Learned estimates of DFT results for real and hypothetical materials (not calculations).

ML-r2SCAN+rVV10 gives Bi(0001) bonded to C54-type TiSi2(010) (remark: this method failed a lab check) a W_sep of 0.84 J/m². ML-r2SCAN+rVV10 gives Ir(111) bonded to RuB2(110) (remark: this method failed a lab check) a W_sep of 4.51 J/m². ML-r2SCAN+rVV10 gives Ca(111) on Sr-ended SrHfO3(010) (orthorhombic perovskite structure) (remark: this method failed a lab check) a W_sep of 0.97 J/m². ML-r2SCAN+rVV10 gives CuZn(110) bonded to ZnF2(110) (remark: this method failed a lab check) a W_sep of 0.64 J/m². ML-r2SCAN+rVV10 gives Sb(0001) bonded to Sr-terminated SrZrO3(101) (remark: this method failed a lab check) a W_sep of 0.36 J/m². ML-r2SCAN+rVV10 gives Li(110) bonded to MgGa2O4(001) (remark: this method failed a lab check) a W_sep of 1.25 J/m². ML-r2SCAN+rVV10 predicts that Ru(0001) bonded to LaScO3(100) (remark: this method failed a lab check) has a W_sep of 1.68 J/m². ML-r2SCAN+rVV10 gives AgMg(110) bonded to Li3PO4(010) (remark: this method failed a lab check) a W_sep of 0.49 J/m².